compound	symmetry	theory	remark	maximum zone-center phonon frequency (no LO-TO splitting) [cm⁻¹]
La₂NICl₂	C2/m	ML-r²SCAN+rVV10	without LO-TO splitting	533